Estimates from a network trained on simulations (not simulated directly)

We ran an ML model of a dielectric-dependent hybrid + spin-orbit coupling on the β-Al0.5In0.5GaO3/β-(Al0.75In0.25)2O3 interface on β-Al0.25In0.25Ga1.5O3(−201) (remark: this method failed a lab check) and found that its conduction band offset Ec(β-Al1.5In0.5O3) − Ec(β-Al0.5In0.5GaO3) is 0.86 eV.

When a solid solution of manganese in titanium at a temperature of 600 K is calculated with ML-r2SCAN, the grain boundary segregation free energy is -0.17 eV.

When Fm-3m YN(100) on Cmcm NiB(010) is calculated with ML-r²SCAN+rVV10 (remark: this method failed a lab check), the W_sep is 1.68 J/m2.

We ran ML-r2SCAN on the (110) surface of ZrTaTc2 in Fm-3m and found that its WF is 4.37 eV.